ML-r²SCAN+rVV10 with HSE06 band edges gives the P4/nbm BaAl2Te4(100)/Pnma yttrium fluoride (010) interface a valence offset (film less substrate) of 5.41 eV.
ML-r²SCAN+rVV10 with HSE06 band edges gives Pc Ag2ZnSiS4(010) on Cmc21 SrBi2Ta2O9(100) a valence offset (film less substrate) of 1.88 eV.
ML-r²SCAN+rVV10 with HSE06 band edges predicts that the R3m indium monoselenide (0001)/Fm-3m rubidium hexachlorotellurate (110) interface has a valence offset (film less substrate) of 1.32 eV.
ML-r²SCAN+rVV10 with HSE06 band edges gives F-43m NbRuSb(110) on F-43m BP(110) a valence offset (film less substrate) of 0.06 eV.